Machine-learning estimates, not calculations

Migration of the O(Si)–V(Si) pair in silicon carbide (SiC) in No. 216 (3C, -1 charge state) was studied in ML-predicted r2SCAN meta-GGA, where its migration barrier equals 6.1 eV.
Within ML-estimated HSE06 hybrid DFT, Te on O's site next to interstitial F in monoclinic HfO2 in P21/c (remark: shallow levels aren't counted) is found to have a transition level below conduction band (+3/+1) of 4.13 eV.